{"formula": "YGa₃O₆", "sg": "P-1, No. 2", "xc": "ML-HSE06", "reflectance below the gap": 0.094}
{"formula": "RuAl (110)/NiSi₂ (111) interface", "xc": "ML-r²SCAN+rVV10", "remark": "this method failed a lab check", "work of adhesion (at most twice the metal's surface energy) [J/m²]": 3.42}
{"formula": "Na₂Pb₃(CO₃)₃F₂", "sg": "Cm, No. 8", "xc": "ML-r²SCAN+rVV10 and r²SCAN", "highest polar longitudinal frequency [cm-1]": 1548}
{"formula": "BaPdFePt₂", "sg": "I-4m2, No. 119", "xc": "ML-r²SCAN", "wavelength (dip in reflectance) [nm]": 542}
{"formula": "In₀.₄₃₇₅Al₀.₅₆₂₅As₀.₄₃₇₅P₀.₅₆₂₅–InAsP (25% P) heterointerface on a (001) AlP₀.₆₂₅Sb₀.₃₇₅ substrate", "xc": "ML-HSE06+SOC", "estimated second layer's gap [eV]": 0.600}
{"formula": "Ca7Pd11In2", "sg": "R-3m", "xc": "ML-r²SCAN", "Young's modulus [GPa]": 81}
{"formula": "Y₃La₃Pt₂Si", "sg": "P-62m, No. 189", "xc": "ML-r²SCAN", "interband ε2 (1.5 eV)": 24.7}
{"formula": "SrTcS₄I", "sg": "R-3, No. 148", "xc": "ML-r²SCAN+rVV10", "electron density of states mass [m_e]": 2.9}